Crystal  Space group  Method  Magnetisation [T]
Al2 Fe2 O11 Ru1 S2  C2/m  ML-r2SCAN+U  0.006
Cl5 Mo1 O1 Rb2  I4mm  ML-r²SCAN  0.011
Ir10 O25 Se2 Si3  Pmc21  ML-r2SCAN+U  0.010
Cu4Co2O5  Pc  ML-r²SCAN  0.000
Ta3MnCo2B4  P4/mbm  ML-r²SCAN  0.156
Al5 Ru2  C2/m  ML-r²SCAN  0.022
B1 Co16 Pd15  Cmmm  ML-r²SCAN  1.011
Zr2CuGe2  C2/m  ML-r²SCAN  0.033